Q: What does ML-r2SCAN+rVV10 give for C11H12Cl2N2SeS2 (No. 2)?
A: The hole DOS effective mass is 7.6 m_e.

Task: estimate the ML-r2SCAN shifted to the HSE06 gap + SOC result for C5H5NIBr (No. 8).
Answer: direct-transition absorption coefficient α(589 nm) 0.0 per μm

Q: What does ML-DFT-r2SCAN give for Ti16NbW5N22 (No. 1)?
A: The imaginary part of the dielectric constant due to interband transitions at 0.5 eV is 108.

Q: What does ML-DFT-r2SCAN give for MnIrNi (Cmcm)?
A: The largest sphere-integrated spin magnetic moment is 3.53 μB.

Q: What does ML-DFT-r2SCAN give for La3Co4Sn4 (No. 12)?
A: The cohesive energy (E_coh) is 4.35 eV per atom.

Q: What does ML-DFT-r2SCAN give for Ti3Ga5 (No. 63)?
A: The average volume per atom is 15.5 Å³ per atom.

Task: estimate the ML-r2SCAN+rVV10 with HSE06 band edges result for a KI (100) (Fm-3m)/BaSnO3 (100) (Pm-3m) stack.
Answer: conduction band lineup (KI measured from BaSnO3) 3.07 eV

Task: estimate the ML-r2SCAN+rVV10 result for Cs2AlAs2 (No. 63) (temperature: 300 K).
Answer: percentage of κ_lat carried by phonon coherences 10.2

Q: What does ML-r2SCAN+rVV10 and r2SCAN give for Ba2SeTe (No. 11)?
A: The total infrared intensity is 659 km/mol.

Q: What does ML-DFT-HSE06 give for ordered Sc0.2Al0.8N (No. 160)?
A: The estimated minimum direct band gap is 4.67 eV.

Q: What does ML-DFT-r2SCAN give for a neutral P vacancy in Pd5AgP (No. 123) (phosphorus chemical potential at its upper limit)?
A: The formation energy before relaxation is 3.56 eV.

Q: What does ML-r2SCAN+rVV10 give for Tl2HfO3 (No. 147)?
A: The net spin moment is 0.000 μB/atom.